ML-DFT-r2SCAN predicts that Al3Rb3OSe4S (No. 2) has a formation energy of -1.60 eV/atom. ML-DFT-PBEsol gives NiPrGe (No. 62) a formation energy of -0.68 eV/atom. ML-r²SCAN+rVV10 predicts that C8H16CuN8Ni (P-1) has a formation energy of -0.03 eV/atom. ML-DFT-r2SCAN gives ordered Pd3Ga0.5Al0.5 (No. 65) a formation energy of -0.55 eV/atom. ML-DFT-r2SCAN gives Sc18CO6Br11 (No. 25) a formation energy of -1.95 eV/atom. ML-DFT-r2SCAN predicts that ZrPt4Sc5 (No. 69) has a formation energy of -1.07 eV/atom. ML-DFT-r2SCAN predicts that Sr3Cr2O5 (Immm) has a formation energy of -2.62 eV/atom. ML-r²SCAN+rVV10 predicts that SnThTe3 (No. 62) has a formation energy of -0.92 eV/atom.